{"compound": "β-(InxGa1−x)2O3 (x = 0.125)/β-Al0.25In0.5Ga1.25O3 heterostructure grown on β-AlGaO3(010)", "method": "an ML model of a dielectric-dependent hybrid+SOC", "remark": "this method failed a lab check", "valence band offset E_v(β-In0.25Ga1.75O3) − E_v(β-Al0.25In0.5Ga1.25O3) [eV]": -0.19}
{"compound": "La0.5Y0.5Al0.25Sc0.75O3/KNbO3 heterostructure grown on LaScO3(001)", "method": "an ML model of a dielectric-dependent hybrid+SOC", "remark": "this method failed a lab check", "valence band offset E_v(La0.5Y0.5Al0.25Sc0.75O3) − E_v(KNbO3) [eV]": -0.27}
{"compound": "β-Al1.5In0.25Ga0.25O3/β-AlInxGa1−xO3 (x = 0.25) heterostructure grown on β-Al0.25In0.25Ga1.5O3(010)", "method": "an ML model of a dielectric-dependent hybrid+SOC", "remark": "this method failed a lab check", "valence band offset E_v(β-Al1.5In0.25Ga0.25O3) − E_v(β-AlIn0.25Ga0.75O3) [eV]": -0.12}
{"compound": "NaTaxNb1−xO3 (x = 0.25)/KTaxSb1−xO3 (x = 0.25) heterostructure grown on GdScO3(001)", "method": "an ML model of a dielectric-dependent hybrid+SOC", "remark": "this method failed a lab check", "valence band offset E_v(NaTa0.25Nb0.75O3) − E_v(KTa0.25Sb0.75O3) [eV]": 0.45}
{"compound": "KTa0.5Sb0.5O3/LaScO3 on Ba0.5Pb0.5TiO3(001)", "method": "an ML model of a dielectric-dependent hybrid+SOC", "remark": "this method failed a lab check", "valence band offset E_v(KTa0.5Sb0.5O3) − E_v(LaScO3) [eV]": -0.59}
{"compound": "AgTaO3/CaTiO3 heterostructure grown on PrScO3(001)", "method": "an ML model of a dielectric-dependent hybrid+SOC", "remark": "this method failed a lab check", "valence band offset E_v(AgTaO3) − E_v(CaTiO3) [eV]": 0.44}
{"compound": "β-Al1.5In0.5O3/β-Ga2O3 on β-Al1.5In0.25Ga0.25O3(−201)", "method": "an ML model of a dielectric-dependent hybrid+SOC", "remark": "this method failed a lab check", "valence band offset E_v(β-Al1.5In0.5O3) − E_v(β-Ga2O3) [eV]": 0.00}
{"compound": "BaZrO3/Ba0.5Ca0.5Zr0.25Hf0.75O3 heterostructure grown on CaZrO3(001)", "method": "an ML model of a dielectric-dependent hybrid+SOC", "remark": "this method failed a lab check", "valence band offset E_v(BaZrO3) − E_v(Ba0.5Ca0.5Zr0.25Hf0.75O3) [eV]": 0.12}
{"compound": "NaTaO3/LaGaxIn1−xO3 (x = 0.5) heterostructure grown on Ba0.5Pb0.5TiO3(001)", "method": "an ML model of a dielectric-dependent hybrid+SOC", "remark": "this method failed a lab check", "valence band offset E_v(NaTaO3) − E_v(LaGa0.5In0.5O3) [eV]": -0.11}
{"compound": "KTaO3/LaxY1−xScO3 (x = 0.5) heterostructure grown on Ba0.5Sr0.5TiO3(001)", "method": "an ML model of a dielectric-dependent hybrid+SOC", "remark": "this method failed a lab check", "valence band offset E_v(KTaO3) − E_v(La0.5Y0.5ScO3) [eV]": -0.15}
{"compound": "Ca0.5Pb0.5SnO3/K0.5Ag0.5Nb0.5Sb0.5O3 on PrScO3(001)", "method": "an ML model of a dielectric-dependent hybrid+SOC", "remark": "this method failed a lab check", "valence band offset E_v(Ca0.5Pb0.5SnO3) − E_v(K0.5Ag0.5Nb0.5Sb0.5O3) [eV]": 0.60}
{"compound": "β-Al0.5Ga1.5O3/β-Al1.25Ga0.75O3 on β-Al0.75In0.5Ga0.75O3(010)", "method": "an ML model of a dielectric-dependent hybrid+SOC", "remark": "this method failed a lab check", "valence band offset E_v(β-Al0.5Ga1.5O3) − E_v(β-Al1.25Ga0.75O3) [eV]": 0.16}
{"compound": "β-(InxGa1−x)2O3 (x = 0.125)/β-AlInxGa1−xO3 (x = 0.25) heterostructure grown on β-Ga2O3(010)", "method": "an ML model of a dielectric-dependent hybrid+SOC", "remark": "this method failed a lab check", "valence band offset E_v(β-In0.25Ga1.75O3) − E_v(β-AlIn0.25Ga0.75O3) [eV]": 0.04}
{"compound": "β-Ga2O3/β-Al1.25Ga0.75O3 on β-Al1.5In0.5O3(−201)", "method": "an ML model of a dielectric-dependent hybrid+SOC", "remark": "this method failed a lab check", "valence band offset E_v(β-Ga2O3) − E_v(β-Al1.25Ga0.75O3) [eV]": 0.27}
{"compound": "PbHfxTi1−xO3 (x = 0.25)/KxAg1−xNbO3 (x = 0.5) heterostructure grown on CaSnO3(001)", "method": "an ML model of a dielectric-dependent hybrid+SOC", "remark": "this method failed a lab check", "valence band offset E_v(PbHf0.25Ti0.75O3) − E_v(K0.5Ag0.5NbO3) [eV]": 0.61}
{"compound": "LaScO3/CaSnO3 on La0.5Bi0.5ScO3(001)", "method": "an ML model of a dielectric-dependent hybrid+SOC", "remark": "this method failed a lab check", "valence band offset E_v(LaScO3) − E_v(CaSnO3) [eV]": 0.74}
{"compound": "PbZrO3/PbHfO3 heterostructure grown on BiScO3(001)", "method": "an ML model of a dielectric-dependent hybrid+SOC", "remark": "this method failed a lab check", "valence band offset E_v(PbZrO3) − E_v(PbHfO3) [eV]": 0.04}
{"compound": "β-Al1.5In0.25Ga0.25O3/β-AlxIn1−xGaO3 (x = 0.5) heterostructure grown on β-Al0.25Ga1.75O3(−201)", "method": "an ML model of a dielectric-dependent hybrid+SOC", "remark": "this method failed a lab check", "valence band offset E_v(β-Al1.5In0.25Ga0.25O3) − E_v(β-Al0.5In0.5GaO3) [eV]": -0.61}
{"compound": "β-AlInxGa1−xO3 (x = 0.25)/β-AlGaO3 heterostructure grown on β-Al0.5In0.25Ga1.25O3(001)", "method": "an ML model of a dielectric-dependent hybrid+SOC", "remark": "this method failed a lab check", "valence band offset E_v(β-AlIn0.25Ga0.75O3) − E_v(β-AlGaO3) [eV]": -0.03}
{"compound": "KNbO3/Sr0.5Ca0.5HfO3 on SrZrO3(001)", "method": "an ML model of a dielectric-dependent hybrid+SOC", "remark": "this method failed a lab check", "valence band offset E_v(KNbO3) − E_v(Sr0.5Ca0.5HfO3) [eV]": 0.76}
{"compound": "Sr0.5Ca0.5TiO3/La0.5Bi0.5ScO3 on AgNbO3(001)", "method": "an ML model of a dielectric-dependent hybrid+SOC", "remark": "this method failed a lab check", "valence band offset E_v(Sr0.5Ca0.5TiO3) − E_v(La0.5Bi0.5ScO3) [eV]": -0.78}
{"compound": "Ba0.5Sr0.5HfO3/KTa0.5Nb0.5O3 on Y0.5Bi0.5Sc0.25Lu0.75O3(001)", "method": "an ML model of a dielectric-dependent hybrid+SOC", "remark": "this method failed a lab check", "valence band offset E_v(Ba0.5Sr0.5HfO3) − E_v(KTa0.5Nb0.5O3) [eV]": -0.46}
{"compound": "LaSc0.5In0.5O3/KNbO3 on LaSc0.5In0.5O3(001)", "method": "an ML model of a dielectric-dependent hybrid+SOC", "remark": "this method failed a lab check", "valence band offset E_v(LaSc0.5In0.5O3) − E_v(KNbO3) [eV]": -0.29}
{"compound": "β-AlxIn1−xGaO3 (x = 0.75)/β-(AlxGa1−x)2O3 (x = 0.25) heterostructure grown on β-In0.25Ga1.75O3(010)", "method": "an ML model of a dielectric-dependent hybrid+SOC", "remark": "this method failed a lab check", "valence band offset E_v(β-Al0.75In0.25GaO3) − E_v(β-Al0.5Ga1.5O3) [eV]": -0.07}